formula & space group & case & functional & remark & (1+/0) donor level above the valence band [eV] \\
\hline
rhombohedral HgGa4As4Se & R3m & Se vacancy defect (VSe) & ML-DD-RSH-CAM & further charges may be stable & 0.36 \\
BeZnGe2As4 & I-4 & Al on Be's site & ML-r2SCAN with HSE06 band edges & further charges may be stable & 1.29 \\
hexagonal C3H3InO6 (indium formate) & P63 & In interstitial (In_i) & ML-HSE06 & further charges may be stable & 4.41 \\
monoclinic barium calcium aluminum arsenide Ba2CaAl2As4 & C2/m & substitutional Si impurity at the Al site (SiAl) & ML-r2SCAN+rVV10 with HSE06 band edges & further charges may be stable & 0.78 \\
Pr3Mo4O16F & P-1 & F vacancy & ML-r2SCAN with HSE06 band edges & further charges may be stable; 4f levels left out & 4.19 \\
tetragonal BeSiP2 & I-42d & Si-on-P antisite (SiP) & ML-HSE06 & further charges may be stable & 0.18 \\
monoclinic C8H10N4 & P21 & H-on-C antisite (HC) & ML-HSE06 & further charges may be stable & 0.90 \\
Ba3SiN3H & Cmce & interstitial N & ML-HSE06 & further charges may be stable & 0.75 \\
Ca3Al2As4 & C2/c & As on Al's site & ML-r2SCAN+rVV10 with HSE06 band edges & further charges may be stable & 0.27 \\
monoclinic barium hafnium oxide BaHf2O5 & C2/m & substitutional Nb impurity at the Hf site (NbHf) & ML-DD-RSH-CAM & further charges may be stable & 4.43 \\
triclinic lead titanium oxide Pb5Ti5O14 & P1 & substitutional Cl impurity at the O site (ClO) & ML-r2SCAN with HSE06 band edges & further charges may be stable & 0.79 \\
orthorhombic Mg2GaSbN4 & Pmn21 & H interstitial defect (H_i) & ML-HSE06 & further charges may be stable & 2.61 \\